Estimates for ideal, clean interfaces

{"formula": "R-3m PtTe(0001) on P63/mmc NiAs(10-10)", "xc": "ML-r2SCAN+rVV10", "work of separation W_sep [J/m^2]": 0.7}
{"formula": "Mo2N (101) [I4_1/amd] on Nb3Pt (110) [Pm-3n]", "xc": "ML-r2SCAN+rVV10", "work of separation W_sep [J/m^2]": 5.22}
{"formula": "Pm-3m NbRh3(111) on P6/mmm SrAg5(0001)", "xc": "ML-r2SCAN+rVV10", "work of separation W_sep [J/m^2]": 3.05}
{"formula": "AlP (111)A [F-43m] on MgTe (10-10) [P6_3mc]", "xc": "ML-r2SCAN+rVV10", "work of separation W_sep [J/m^2]": 0.63}
{"formula": "Fm-3m Au(100) on Fm-3m KBr(100)", "xc": "ML-r2SCAN+rVV10", "remark": "this method failed a lab check: work of separation", "work of separation W_sep [J/m^2]": 0.43}
{"formula": "TaN (11-20) [P-62m] on CoPt (001) [P4/mmm]", "xc": "ML-r2SCAN+rVV10", "work of separation W_sep [J/m^2]": 3.46}
{"formula": "interface between Cu (001) and BN (110) (zinc blende structure)", "xc": "ML-r2SCAN+rVV10", "remark": "this method failed its lab check", "work of separation W_sep [J/m^2]": 1.39}
{"formula": "TiRe (111) [Pm-3m] on Ir (110) [Fm-3m]", "xc": "ML-r2SCAN+rVV10", "work of separation W_sep [J/m^2]": 6.79}
{"formula": "Ti(0001) on Si-ended CoSi(111) (FeSi structure)", "xc": "ML-r2SCAN+rVV10", "remark": "this method has passed no lab check, and failed one on pairs that react", "work of separation W_sep [J/m^2]": 4.83}
{"formula": "interface between Pt3Sn (111) and Sr-ended SrMoO3 (001) (cubic perovskite structure)", "xc": "ML-r2SCAN+rVV10", "remark": "this method has passed no lab check, and failed one on pairs that react", "work of separation W_sep [J/m^2]": 1.55}
{"formula": "interface between Pb (111) and C-ended Ti3AlC (111) (antiperovskite structure)", "xc": "ML-r2SCAN+rVV10", "remark": "this method has passed no lab check, and failed one on pairs that react", "work of separation W_sep [J/m^2]": 1.79}
{"formula": "Au (110) [Fm-3m] on YScO3 (100) [Pnma]", "xc": "ML-r2SCAN+rVV10", "remark": "this method failed a lab check: work of separation", "work of separation W_sep [J/m^2]": 1}
{"formula": "Pm-3m HfIr3(111) on C2/m TaSb2(10-1)", "xc": "ML-r2SCAN+rVV10", "work of separation W_sep [J/m^2]": 2.48}
{"formula": "Co (111) [Fm-3m] on La2Pd2O5 (100) [P4_2/m]", "xc": "ML-r2SCAN+rVV10", "remark": "this method failed a lab check: work of separation", "work of separation W_sep [J/m^2]": 1.46}
{"formula": "ZnSb (100) [Pbca] on BiOI (001) [P4/nmm]", "xc": "ML-r2SCAN+rVV10", "work of separation W_sep [J/m^2]": 0.18}
{"formula": "Rh (100) [Fm-3m] on MoO2 (100) [P2_1/c]", "xc": "ML-r2SCAN+rVV10", "work of separation W_sep [J/m^2]": 2.17}